# Estimates from a network trained on simulations

ML-r2SCAN meta-GGA gives niobium dihydride on a N-terminated diamond(110) substrate an interface energy of 4.59 J/m².